Machine-learning estimates, not calculations

## α-Al2O3 [R-3c], O_i defect paired with a single C atom replacing O at nearest-neighbour distance
ML-HSE06 results
fixed-charge binding energy for C_O(-1) + O_i(0) → C_O–O_i(-1): 2.2 eV

## silicon, interstitial Fe atoms in charge state +3
surrogate r2SCAN results
kinetic barrier to long-range diffusion: 0.85 eV